{"compound": "Al2O4Sr", "space_group": "P2_1/m", "system": "native oxygen interstitial, in the growth that favours it most", "method": "ML-r²SCAN with HSE06 band edges", "remark": "further charges may be stable", "defect formation energy E^f for a mid-gap Fermi level [eV]": 2.06}
{"compound": "As2Cd", "space_group": "I4_122", "system": "silicon incorporated on the arsenic sublattice, in the growth that favours it most", "method": "ML-r²SCAN+rVV10 with HSE06 band edges", "remark": "further charges may be stable", "defect formation energy E^f for a mid-gap Fermi level [eV]": 1.47}
{"compound": "BaSr3Pt4Se12", "space_group": "P-1", "system": "Ba vacancy, in the growth that favours it most", "method": "ML-r²SCAN with HSE06 band edges", "remark": "further charges may be stable", "defect formation energy E^f for a mid-gap Fermi level [eV]": 1.08}
{"compound": "BiKS2Sn2Te2", "space_group": "C2", "system": "barium incorporated on the potassium sublattice, in the growth that favours it most", "method": "ML-r²SCAN with HSE06 band edges", "remark": "further charges may be stable", "defect formation energy E^f for a mid-gap Fermi level [eV]": 0.22}